compound  symmetry  theory  heat of formation [eV/atom]
tetragonal La2Ti3Si6Pd3Pt4  P-4m2, no. 115  ML-r²SCAN  -1.0